crystal; symmetry; case; functional; remark; transition level above valence band (+1/0) [eV]
Ag2GaBSe4; I-4; Si on B's site; ML-HSE06; further charges may be stable; 1.87